Learned estimates of DFT results

At the ML-r²SCAN+rVV10 level, the Ru (0001)–OsB2 (110) interface (remark: this method failed a lab check) shows a work of separation of 4.77 J/m². At the ML-r²SCAN level, Tl in Cu at 850 K shows a free energy of segregation to grain boundaries of -0.72 eV. According to ML-r²SCAN+rVV10, the bcc Na (110)/hexagonal La (0001) interface (remark: this method failed a lab check) has a work of separation of 0.85 J/m². According to ML-r²SCAN+rVV10, the Cu (111)–La2O3 (0001) interface (remark: this method failed a lab check) has a work of separation of 0.95 J/m². According to ML-GGA-PBEsol, tetragonal Os2CaGe2 [I4/mmm] has an estimated band gap of 0.00 eV. At the ML-HSE level, LaRbO3 [P-1] shows an estimated band gap of 4.64 eV. At the ML-r²SCAN level, the crystalline Ag3Nb/amorphous ZrO2 interface, interfacial oxygen 4.5 nm⁻² (remark: a learned potential made the glass) shows a unrelaxed work of separation of 3.24 J/m². At the ML-r²SCAN level, a rhombohedral GaMn3Er2(10-11) slab [R-3m] shows a surface energy of 1.49 J/m². At the ML-r²SCAN level, amorphous Al2O3-SiO2-TiO2-Y2O3 (molar ratio 24:34.2:28.8:13) (remark: a learned potential made the glass) shows a formation energy of -3.21 eV/atom. At the ML-r²SCAN+rVV10 level, KNb5Te8 [C2/m] shows a formation energy of -0.64 eV per atom. According to ML-HSE, amorphous MgO-TiO2 (molar ratio 69:31) (remark: a learned potential made the glass) has an estimated gap with tail states of 4.43 eV. According to ML-GGA-PBEsol, tetragonal Co12Sc2ZrB12 [I41/acd] has an estimated band gap of 0.00 eV. At the ML-r²SCAN, quasi-harmonic to first order level, orthorhombic VTaSc2N4 [Aem2] shows a mean linear thermal expansion at 300 K by r2SCAN of 6.0 10⁻⁶/K. At the ML-r²SCAN level, amorphous Co75B13Fe12 (remark: a learned potential made the glass) shows a formation energy of 0.05 eV/atom. At the ML-r²SCAN level, the (112) surface of Y2RuZn4 [P4/nmm] shows a surface energy of 1.39 J/m². At the ML-r²SCAN level, Sb in Cu at 800 K shows a free energy of segregation to grain boundaries of -0.71 eV.